Machine-learning estimates, not calculations

When Pnma SrH2(100) on F-43m ZnSe(110) is calculated with ML-r2SCAN+rVV10, the work of separation is 1 J/m².

When C2/m TiO(20-1) on I4/m Ti4O5(101) is calculated with ML-r2SCAN+rVV10, the work of separation is 2.2 J/m².

When the tetragonal TaMoN(001)/orthorhombic SrCO3(001) interface is calculated with ML-r2SCAN+rVV10 (remark: this method failed a lab check: work of separation), the work of separation is 1 J/m².

When the Chevrel-phase Mo3Te4(10-11)/CsCl-type NdZn(100) interface is calculated with ML-r2SCAN+rVV10, the work of separation is 2 J/m².

When the rhombohedral Ba2BiSbO6(10-11)/SiC(111)B [F-43m] interface is calculated with ML-r2SCAN+rVV10, the work of separation is 2.4 J/m².

When a K(110) coating on Y2SiO5(001) (X2 oxyorthosilicate structure) is calculated with ML-r2SCAN+rVV10 (remark: this method failed a lab check: a work of adhesion's change between two substrates), the work of separation is 0.6 J/m².

We ran ML-r2SCAN+rVV10 on the L12 ScRh3(100)/cubic NbC(100) interface and found that its work of separation is 3.6 J/m².

When the fcc Co(100)/β-TeO3(11-20) interface is calculated with ML-r2SCAN+rVV10 (remark: this method failed a lab check: work of separation), the work of separation is 3.5 J/m².

When the cubic MgPd(111)/cubic AlP(100) interface is calculated with ML-r2SCAN+rVV10 (remark: this method failed a lab check: work of separation), the work of separation is 2.4 J/m².

We ran ML-r2SCAN+rVV10 on the monoclinic NbSb2(001)/cubic CoSi(110) interface and found that its work of separation is 2.8 J/m².

When the cubic YP(100)/SiC(110) [F-43m] interface is calculated with ML-r2SCAN+rVV10 (remark: this method failed a lab check: work of separation), the work of separation is 1.2 J/m².

When the hexagonal SrAg5(10-10)/cubic LaZn(110) interface is calculated with ML-r2SCAN+rVV10, the work of separation is 1.8 J/m².